According to ML-HSE06, an interstitial lithium atom (Liᵢ) in MgTi₂O₂(PO₄)₂ [P2₁/c, monoclinic] (remark: further charges may be stable) has a charge-state transition level (+/0) referenced to the VBM of 3.96 eV.
According to ML-DD-RSH-CAM, Li on Sn's site in Ba5Sn2O9 [I4/mmm] (remark: further charges may be stable) has a charge-state transition level (0/-) referenced to the VBM of 2.05 eV.
According to ML-HSE06 + spin-orbit coupling, In₀.₇₅Ga₀.₂₅As₀.₈₁₂₅Sb₀.₁₈₇₅/Al₀.₃₁₂₅Ga₀.₆₈₇₅P₀.₁₂₅Sb₀.₈₇₅, strained to InAs (001) (remark: this method failed a lab check) has a conduction band discontinuity ΔEc (positive if higher in Al₀.₃₁₂₅Ga₀.₆₈₇₅P₀.₁₂₅Sb₀.₈₇₅) of 1.03 eV.
At the ML-r²SCAN+rVV10 level, the ZrS₃ monolayer/Co (101̄0) interface shows an unrelaxed work of adhesion of 3.31 J m⁻².
According to ML-r²SCAN with HSE06 band edges, the ScPd/β-Ga₂O₃ (100) contact (remark: this method failed a lab check) has an n-type barrier height of 0.05 eV.
At the ML-r²SCAN+rVV10 level, MgThBr₆ [Pmma, orthorhombic] shows an electron effective mass m* of 13.4 m_0.
At the ML-r2SCAN level, Tl₃Sc(PO₄)₂ [P3̄m1, trigonal] shows an electron effective mass m* of 0.66 m_0.
At the ML-r2SCAN level, CsRb₃InHf₂ZrSbO₁₂ [P3m1, trigonal] shows an average linear thermal expansion coefficient at room temperature of 7.5 ppm/K.
According to ML-HSE06, the (111) facet of Rb₃Mg₂US₆ [C2/m, monoclinic] (from the bulk band edges) has an ionization potential (IP) of 4.70 eV.
According to ML-r²SCAN+rVV10 with HSE06 band edges, Pnma YScO3(001) on Pnma SrZnO2(001) has a valence band discontinuity ΔEv (positive if higher in YScO₃) of -0.15 eV.
According to ML-r²SCAN+rVV10, amorphous Zn63In31S6 oxide (remark: a learned potential made the glass) has a ρ of 5.90 g cm⁻³.
According to ML-HSE06, the (331) facet of Si₂RuH₆ [Fm3̄m, cubic] (from the bulk band edges) has an ionization potential (IP) of 6.01 eV.
At the ML-r²SCAN+rVV10 with HSE06 band edges level, Au (111) in contact with NaF (001) shows an n-type barrier height of 5.02 eV.
According to ML-r2SCAN, Mg2SeS [Pmma] (at 300 K) has a phonon thermal conductivity of the isotopically pure crystal of 9.0 W/m·K.
According to ML-r²SCAN+rVV10, a-Hf₀.₉₅Si₀.₀₅O₀.₁₅₂N₁.₂₃₂ (remark: a learned potential made the glass) has a ρ of 10.16 g cm⁻³.
According to ML-r²SCAN+rVV10, amorphous 79Al₂O₃·15Y₂O₃·6La₂O₃ (remark: a learned potential made the glass) has a ρ of 3.76 g cm⁻³.
At the ML-r²SCAN+U+rVV10 level, Tl₂ReI₂Br₄ [C2/m, monoclinic] shows an electron effective mass m* of 1.60 m_0.
According to ML-r2SCAN, the (100) surface of LiCuAl2 [Fm-3m] has an electron work function of 3.47 eV.
At the ML-r²SCAN+rVV10 with HSE06 band edges level, the MoS₂ monolayer/graphite interface (remark: this method failed a lab check) shows an n-type barrier height of 0.37 eV.
According to ML-r²SCAN with HSE06 band edges, carbon replacing antimony (C_Sb) in TaRuSb [F4̄3m, cubic] (remark: further charges may be stable) has a charge-state transition level (+/0) referenced to the VBM of 0.41 eV.
According to ML-r²SCAN+rVV10, La₂Yb₂Te₅ [I4/mmm, tetragonal] has a formation energy of -1.80 eV per atom.
At the ML-HSE06 level, the (111) facet of aluminium niobate (AlNbO₄) [P2/c, monoclinic] (from the bulk band edges) shows an ionization potential (IP) of 8.49 eV.
At the ML-r2SCAN level, ZnGaAlS4 [I-4] (at 300 K) shows a phonon thermal conductivity of the isotopically pure crystal of 14.0 W/m·K.
At the ML-r²SCAN+rVV10 with HSE06 band edges level, Sn(100) on Si3N4(10−10) (β-silicon nitride structure) shows an n-type barrier height of 3.48 eV.
According to ML-r2SCAN, a pair of Gd_La and La_Gd antisite defects in Gd₁₁La₅O₂₄ [C2, monoclinic] (charge: 0) has a swap energy ΔE_swap for two nearby atoms of -0.09 eV.
According to ML-r²SCAN on a learned potential's paths, lithium vacancy migration in lithium peroxide (Li₂O₂) [R32, rhombohedral] (ion charge: 2, path: the easiest) has a migration energy barrier of 0.35 eV.
According to ML-r2SCAN, a pair of Se_S and S_Se antisite defects in Nb₅Se₂S₂ [P4₂/n, tetragonal] (charge: 0) has a swap energy ΔE_swap for two nearby atoms of 0.79 eV.
According to ML-r2SCAN, C₅H₆AgNO₃ [P2₁, monoclinic] has a static k value of 4.89.
According to ML-r2SCAN, NaTbP₄O₁₂ [P2₁, monoclinic] has an electronic contribution to the dielectric constant of 2.57.
According to ML-RPBE, the (101̄) facet of ScSb₃Se₂S₄ [P2₁/m, monoclinic] has a RPBE adsorption energy of H of 0.84 eV.
According to ML-r2SCAN, Au₂Co₃ [Immm, orthorhombic] has a ħω_p of 6.14 eV.
At the ML-r²SCAN+rVV10 level, Au₅Bi₂Sb₂ [C2/m, monoclinic] shows a bulk modulus B0 of 76 GPa.